Approximate values from a learned model for possibly hypothetical materials

Compound, Symmetry, Case, Method, Remark, Result
Zn2WP12, "Pbcn, no. 60", -, ML-r²SCAN, -, elastic constant (C12) 45 GPa
HoYO3, "Pnma, no. 62", -, ML-r²SCAN, -, highest phonon frequency 658 cm-1
ThTi3Re2N4, P4/n, -, ML-r²SCAN, -, elastic constant (C66) 148.3 GPa
Cr8Ga3AgSe16, "P-4m2, no. 115", -, ML-r²SCAN, -, volume 21.5 Å³ per atom
GaInBa2H, "P2_1/m, no. 11", -, ML-r2SCAN+rVV10, -, volume 30.4 Å³ per atom
TaNdSrO4F2, "P-1, no. 2", -, ML-HSE06, 4f levels left out, estimated least direct gap 5.98 eV
Nb4Fe2Ge6Pd, "Pm-3m, no. 221", -, ML-r²SCAN, -, mean interband ε2 from 800 to 2500 nm 46.0
In2AuAgS4, "P-3m1, no. 164", -, ML-r2SCAN+rVV10 shifted to the HSE06 gap, -, refractive index at 589 nm (along c) 3.00
Ir3InAl2, P4/mmm, -, ML-r²SCAN, -, interband ε2 (1.5 eV) 15.7
Cd3SeTe2, "Fdd2, no. 43", "(100) facet, from the bulk band edges", ML-HSE06, -, electron affinity 4.42 eV
Cr2Hf2C3, C2/m, -, ML-r²SCAN, -, states at the Fermi level 0.383 per eV per atom
Ba2VIn, P4/mmm, -, ML-r²SCAN, -, sunlight absorbed by an opaque piece 46.3 %
Na31CuS8O32Te8, "P-43n, no. 218", -, ML-r2SCANh, -, estimated band gap with spin-orbit coupling 2.45 eV
PdMo4Mn5, "P4/mmm, no. 123", -, ML-r²SCAN, -, mean interband ε2 from 800 to 2500 nm 56.0
Pd(001) on YB2(10−11) (aluminium diboride structure), -, -, ML-r2SCAN+rVV10, this method failed a lab check, contact angle 12 degrees
Ni3Ru5Zr2, "Cmc2_1, no. 36", -, ML-r²SCAN, -, resistivity times mean free path along worst axis 31.5 ×10⁻¹⁶ Ω m²